HgIn2O4 (R-3m) / ML-HSEsol / estimated band gap: 1.8 eV
Pd(001) on a Mo5Si3(101) (W5Si3 type) substrate / ML-r2SCAN+rVV10 (remark: this method failed a lab check) / interfacial work of separation: 4.5 J/m²
Ag2O3(110) [Fdd2] covered by AlP(110) [F-43m] / ML-r2SCAN+rVV10 with HSE06 band edges / band offset VBM(AlP) − VBM(Ag2O3): 0.6 eV
MgCu2(110) [Fd-3m]/BiTaO4(010) [Pnna] stack / ML-r2SCAN+rVV10 (remark: this method failed a lab check) / interfacial work of separation: 1.7 J/m²
SmBiS3 (P21/m), calculated at 300 K / ML-r2SCAN+rVV10 / isotopically pure κ_ph: 2.4 W/m·K
RbNaNpTe3 (Cmcm) / ML-r2SCAN+rVV10 / formation energy: -1.2 eV/atom
In0.3125Ga0.6875As0.75Sb0.25/ZnCdS (Zn fraction 0.75), coherently strained to (001)-oriented GaAs / ML-HSE06 + spin-orbit coupling (remark: this method failed a lab check) / band offset CBM(Zn0.75Cd0.25S) − CBM(In0.3125Ga0.6875As0.75Sb0.25): 0.2 eV
Sn2GeSe3 (Cc), Se on Ge's site / ML-DFT-HSE06 (remark: further charges may be stable) / (0/-) acceptor level above the valence band: 0.3 eV
Sr0.5Ca0.5TiO3/K0.5Ag0.5NbO3 on SrTiO3(001) / an ML model of a dielectric-dependent hybrid + spin-orbit coupling (remark: this method failed a lab check) / band offset VBM(Sr0.5Ca0.5TiO3) − VBM(K0.5Ag0.5NbO3): -0.4 eV
Sr3CuNb2O9 (C2/m) / ML-r2SCAN and HSE06 / static relative permittivity: 46
SrMg7Cu16Se42O6 (C2/m), Mg_Cu–Cu_Mg double antisite, charge: 0 / ML-r2SCAN+rVV10 / site-exchange energy for two neighboring atoms: 0.6 eV
BaBeO2 (P3121), vanadium atom occupying a Be lattice site / ML-DFT-HSE06 (remark: further charges may be stable) / (+/0) donor level above the valence band: 3.8 eV
K2Na4ZnO4 (P31c) / ML-DFT-HSE06 / high-frequency dielectric constant: 2.8
Sc3AlO (Pm-3m) / ML-DFT-PBEsol / compression modulus: 111 GPa
Sc2HfS5 (Pnma), calculated at 300 K / ML-DFT-r2SCAN / isotopically pure κ_ph: 3.0 W/m·K
Sc2Sn2O5 (C2/c), As atom occupying an O lattice site / ML-DFT-HSE06 (remark: further charges may be stable) / (0/-) acceptor level above the valence band: 0.9 eV
a-W0.56Fe0.38B0.06 / ML-DFT-r2SCAN (remark: a learned potential made the glass) / mass density: 15.1 g/cm³
In4(P2S6)3 (P21/c), (112) surface, from the bulk band edges / ML-r2SCAN+rVV10 / ionization potential: 6.5 eV
Si9O17 (P-1) / ML-DFT-HSE06 / estimated band gap: 5.2 eV
non-crystalline SiTiOxNy (Si:Ti = 68:32, O:N = 72:28) / an ML model of a learned potential / mass density: 2.9 g/cm³
TiGaIn2 (I4/mmm), (101) surface / ML-DFT-r2SCAN / work function φ: 4.3 eV
Y2Ni4Zn5 (Fmmm) / ML-DFT-r2SCAN / estimated band gap: 0.0 eV
CuBSe2(103) [I-42d]/TeO3(0001) [R-3c] stack / ML-r2SCAN+rVV10 (remark: this method failed a lab check) / interfacial work of separation: 2.6 J/m²
BaSrCu2O8 (Cmmm) / ML-r2SCAN+U / m_e*: 1.8 m0